Approximate values: calculated results with some random noise added.

As for an As-on-N substitution adjacent to an O-on-N substitution in wurtzite gallium nitride (P6_3mc), the pair binding energy (neutral defects, energy released on pairing) with approximate HSE comes out at 0.38 eV.
Using approximate HSE, we find that the pair binding energy (neutral defects, energy released on pairing) for a Ti-on-Mo substitution adjacent to a H interstitial defect in 2H-molybdenum disulfide (P6_3/mmc) is 1.25 eV.
Within approximate r²SCAN, the acceptor level (-/0) above Ev for a P-on-Si substitution adjacent to a Si antisite on the Hf site in hafnium silicate (I4_1/amd) comes to 4.42 eV.
According to approximate HSE06 with spin–orbit coupling, the valence band offset of the first layer with respect to the second layer for the AlGaAs (Al content 93.75%)/InAlP (In content 50%) interface, (001) orientation, at the in-plane lattice constant of Al0.875Ga0.125As equals about 0.42 eV.
We consider a Σ3 (110) twist boundary in copper with interstitial carbon at position 1, for which the approximate r2SCAN (Ansatz, on a learned potential's structure, mesh ang: 32) segregation energy normalised per defect is -0.70 eV.
Note that the approximate r²SCAN pair binding energy (Mg_Si′′ + O_i′′ ⇌ (Mg_Si–O_i)′′′′, energy released on pairing) for a Mg-on-Si substitution adjacent to an O interstitial defect in β-silicon nitride (remark: the host may rearrange around Mg_Si–O_i(-4); Mg_Si–O_i(-4) may not be converged; Mg_Si–O_i can rearrange into a lower defect; the host may rearrange around O_i(-2)) is -1.66 eV.
If you need the barrier to long-range migration in three dimensions for K_i diffusion in boron nitride (F-43m, zinc-blende, 1+ charge state), approximate HSE gives 1.45 eV.
The segregation energy normalised per defect for a Σ5(310) boundary in tungsten modeled in a 2-fold cell with an interstitial hydrogen impurity at site 1, according to approximate r2SCAN (VASP, on a learned potential's structure, coarse mesh), is -0.95 eV.
The pair binding energy (Ga_Hf′ + Si_Hf^{•} ⇌ (Ga_Hf–Si_Hf)^{×}, energy released on pairing) that approximate PBE0 assigns to a Ga-on-Hf substitution adjacent to a Si-on-Hf substitution in ordered Hf0.5Zr0.5O2 (Pc, atomically ordered alloy) is 0.48 eV.
Our approximate r²SCAN estimate of the partition energy ΔE_part (Si0.5Ge0.5 − Si) for antimony substituted for germanium or silicon at the interface of Si0.5Ge0.5 grown on Si(110) (2D concentration of 1.19×10¹⁴ atoms per cm²) (remark: the alloy is an ordered stand-in) is -0.01 eV.
